Neither calculated nor measured, every value below is a machine-learned model's estimate of what the named method would find. Some random noise has been added.

Property: relaxed work of separation; system: the TiN(001)/Mo-ended Mo3Si(110) (A15 structure) interface with F at 8.9 atoms per nm² (remark: not checked against measurements); ML-estimated r2SCAN value: 0.75 J/m2.
What does ML-estimated r2SCAN+rVV10 give for the relaxed separation work (lower of the values for leaving the impurity on the film or on the substrate) of Al2O3(0001) (corundum structure) covered first with 8.2e14 N atoms per square centimetre and then with Rh(001) (remark: this method failed a lab check: a work of adhesion's change between two substrates)? 1.7 J/m2.
The ML-estimated HSE06 prediction for the binding energy (neutral pair relative to its separate neutral parts, positive if bound) of Se on a host lattice site as a nearest neighbour of substitutional As in Si is 0.93 eV.
In ML-estimated HSE06, the defect-defect binding energy associated with H at a site normally held by O paired with B at a site normally held by Be at nearest-neighbour distance in BeO (remark: all defects neutral) is 3.88 eV.
Evaluating the binding energy (energy released when two neutral defects form a neutral pair) for a vacancy on the Si sublattice immediately neighbouring the Mg_Ge substitutional defect in SiGe, ordered as zinc blende (the real alloy is random) with ML-estimated HSE06 gives 3.03 eV.
According to ML-estimated HSE06, the binding energy (cost of moving the two defects far apart, all species neutral) for N on the S sublattice directly beside a single Au atom replacing W in monolayer WS2 equals 0.8 eV.
